Estimates, from a fitted model

Columns: ML-estimated linear thermal expansion coefficient [ppm/K]; ML-estimated temperature of fusion [kelvins]
Li$_4$CoTeO$_6$ | 19 1382
SeGaTe$_6$ | 18 708
LiAl$_{0.51}$Fe$_{0.49}$Si$_2$O$_6$ | 5.4 1479
Ga$_2$Os | 11 1671
Mg$_4$ScAl$_3$O$_{10}$ | 7.4 2021
AgSr$_2$AlS$_4$ | 13 1466
TiRu$_2$Al | 9 2209
Rb4B2Se2O11 | 33 966
Yb$_4$Ti$_3$O$_{12}$ | 9 2337
Cu$_{1.6}$Ni$_{0.4}$O | 3.5 1435
K24Si136 [Fd-3m] | 8 1232
Si$_{0.9}$Sb$_{0.1}$ | 4.0 1319
BaIn$_2$GeSe$_6$ [R3, No. 146] | 11 1165
Al$_{0.98}$Fe$_{0.02}$HO$_2$ | 9 1371
SiWO$_4$ | 5.2 1660